A fitted model's guesses for known or invented materials (not simulated directly)

We ran ML-r2SCAN+rVV10 on the (101) surface of K4OBr2 (I4/mmm) (from the bulk band edges) and found that its VBM depth below vacuum is 2.5 eV.

We ran ML-r2SCAN+rVV10 on amorphous Al17.1Si12.9Hf2.9Ta2.9O64.3 (remark: a learned potential made the glass) and found that its elastic modulus (E) is 102 GPa.

We ran ML-r²SCAN on amorphous Hf–Sr–Al–O–N (28.7 at.% Hf, 8.3 at.% Sr, 2.4 at.% Al, 43.7 at.% O and 17 at.% N) (remark: a learned potential made the glass) and found that its static dielectric constant is 18.

We ran ML-r²SCAN on LaZrN2 (Fd-3m) and found that its E_f is -1.7 eV/atom.